# Machine-learning estimates for known or invented materials (not first-principles results)

When Fe on Ca's site in Ca2SiO4 (I4/mmm) is calculated with ML-HSE06 (remark: further charges may be stable), the transition level above valence band (0/-1) is 4.53 eV. We ran ML-HSE06 on Ni on Zn's site in Mg3Zn3Te2Se4 (P-4m2) (remark: further charges may be stable) and found that its transition level above valence band (0/-1) is 1.67 eV. We ran ML-r2SCAN+rVV10 with HSE06 band edges on a Te interstitial in ordered Mg0.5Cd0.5In2Te4 (I-4, no. 82) (remark: further charges may be stable) and found that its transition level above valence band (0/-1) is 1.62 eV. We ran ML-r2SCAN with HSE06 band edges on an As atom occupying a Si lattice site in Cu2ZnSiTe2S2 (C2, no. 5) (remark: further charges may be stable) and found that its transition level above valence band (0/-1) is 0.98 eV. We ran ML-r2SCAN with HSE06 band edges on Al on Cu's site in Mn2Cu3W6O23 (C2/c) (remark: further charges may be stable) and found that its transition level above valence band (0/-1) is 2.55 eV. When O vacancy in Ca2WO5 (Pnma) is calculated with ML-r2SCAN with HSE06 band edges (remark: further charges may be stable), the transition level above valence band (0/-1) is 4.09 eV. When a Eu atom occupying a La lattice site in La3YO6 (Ia-3, no. 206) is calculated with ML-r2SCAN with HSE06 band edges (remark: further charges may be stable), the transition level above valence band (0/-1) is 3.32 eV. We ran ML-r2SCAN with HSE06 band edges on the In vacancy in Ba2InAsSe5 (Cmc21, no. 36) (remark: further charges may be stable) and found that its transition level above valence band (0/-1) is 0.46 eV.